Machine-learning estimates for known or invented materials.

CaNi₂H₃ (R3m, rhombohedral) by ML-r2SCAN → θ_Debye 471 K
V₈Sn₂O₁₅ (C2/c, monoclinic) by ML-r2SCAN → net magnetic moment μ 0.002 Bohr magnetons per atom
Au₈Se₆S₃O₃ (I4₁/amd, tetragonal) by ML-r2SCAN+rVV10 → largest gap in the phonon spectrum 213 cm^-1
YCrAs₂ (R3̄m, rhombohedral) by ML-r2SCAN → imaginary part of the dielectric constant due to interband transitions at 0.5 eV 6.0
Ba₅Mn₃V₂O₁₄ (P1̄, triclinic) by ML-r2SCAN+U → elastic constant C12 66 GPa
CeSrPd₂Ni₄ (Amm2, orthorhombic) by ML-r2SCAN → root mean square (RMS) electron velocity on the Fermi surface 2.21 ×10⁵ m/s
BaBiIr₂ (C2/m, monoclinic) by ML-r2SCAN → density of states at the Fermi energy 0.470 per eV per atom
CuSiGeO₃ (Pnma, orthorhombic) by ML-r2SCAN → magnetic polarization J 0.007 T
CsGdPdO₃ (C2/m, monoclinic) by ML-r2SCAN → vibrational Helmholtz free energy at 200 K 25.9 meV atom⁻¹
BaAg₂BiSe₄ (I222, orthorhombic) by ML-r2SCAN+rVV10 → worst-axis resistivity scaling figure of merit ρ0 × λ 69 ×10⁻¹⁶ Ω m²
GeS₂ (germanium disulphide) (P2₁/c, monoclinic), missing S atom, Δμ at the growth limit of lowest defect ΔHf by ML-r2SCAN+rVV10 with HSE06 band edges (remark: further charges may be stable) → ΔEf(q = -1) with the Fermi energy at the VBM 3.75 eV
CsErW₂O₈ (P3̄m1, trigonal) by ML-r2SCAN+SOC → spin-splitting strength α in the conduction band 0.0000 eV Å
Y(0001) on a TaN-ended Ta₂N(112̄1) (ε-Fe2N structure) substrate by ML-r2SCAN+rVV10 (remark: this method failed a lab check) → contact angle 0 °
YZn₃ (Cmcm, orthorhombic) by ML-r2SCAN → reflectance (λ = 450 nm) 54.9 %
WVCr₄ (P6₃/m, hexagonal) by ML-r2SCAN → ρ0λ product 12.4 ×10⁻¹⁶ Ω m²
La₃FN₃ (P4/mmm, tetragonal) by ML-r2SCAN → absorption cross section per particle volume (C_abs/V) for a small sphere immersed in water, 700 to 1350 nm 10.0 μm²/μm³